Estimates, from a fitted model

# ML-estimated fundamental gap [eV]; ML-estimated atomic volume [Å³]; ML-estimated ion-clamped dielectric constant; ML-estimated θ_D [K]
Be3Ga2Si6O18: 8.19 11.7 2.46 732
Ba0.94Sr0.06H2O2: 5.36 12.9 2.91 272
HfMg2C2: 1.56 13.0 8.8 528
ZnCoCl4: 4.04 23 3.15 205
Pb0.67TeSn0.33: 0.12 33 37.7 179
CsLuSe2: 3.13 31 5.1 198
Cs2PrCu3S4: 1.96 24 5.8 241
K2P2PdWO9: 2.34 15.4 3.02 281
NiSbPS5: 1.53 21 7.9 240
BSb0.4As0.6: 1.53 15.3 9.8 559
RbSmZnSe3: 2.46 29 5.2 188
Rb2ZrBr6: 3.41 34 3.23 136
Sm2Lu2TiZnO9: 3.52 12.9 4.20 408
EuY2PbS5: 1.54 24 7.2 255
Sr2In2S5: 2.86 25 5.1 241
SrGa2SnSe6 (R3): 2.04 27 6.4 204
GaH5O2Cl4: 6.02 16.4 2.48 216
Li2ZnSiS4: 3.96 19.3 4.39 373
Ti0.05SnSi0.95O4: 4.82 11.4 3.27 602
Cl6Cs2LiLu: 7.79 28 2.83 192
GdH2IO5: 4.26 12.2 3.69 296
Li0.1Ag1.9HgGeS4: 1.84 23 6.6 203
HgSb4O7: 2.82 17.0 4.81 215
Ge0.92Sn0.08S: 1.53 21 11.3 261